Q: What does ML-r²SCAN with HSE06 band edges give for the AlGaN₂(0001̄)/WC interface (remark: this method failed a lab check)?
A: The n-type barrier height is 1.46 eV.

Q: What does ML-r²SCAN+rVV10 with HSE06 band edges give for the Au(111)/1L-α-In₂Se₃ (tetrahedral In down) contact (remark: this method failed a lab check)?
A: The n-type barrier height is 0.56 eV.

Q: What does ML-HSE06 on a learned potential's paths give for magnesium vacancy hopping in Mg₄P₂O₉ (space group P3̄c1, No. 165) (ion charge: 2, path: the easiest)?
A: The diffusion barrier is 1.01 eV.

Task: estimate the ML-r²SCAN+rVV10 result for Se₂OF₈ (space group C2/m, No. 12).
Answer: hole effective mass 4.0 m0

Q: What does ML-r²SCAN give for crystalline VBaN₂/amorphous HfO₂ (remark: a learned potential made the glass)?
A: The work per unit area to separate the interface without relaxation is 2.21 J/m^2.

Q: What does ML-r²SCAN give for Ta₁₀Ti₂Ag₆PdRh₁₂ (space group P1, No. 1)?
A: The estimated VBM–CBM gap is 0.00 eV.

Q: What does ML-r²SCAN+rVV10 with HSE06 band edges give for the point defect Mg_Ga in AgGa₂AsSe₂ (space group I4̄m2, No. 119) (remark: further charges may be stable)?
A: The acceptor ionization energy (-/0) is 0.05 eV.

Q: What does ML-r²SCAN+rVV10 give for Cs₂SrH₂N₅(101̄) surface (space group C2, No. 5)?
A: The surface energy per unit area is 0.27 J/m^2.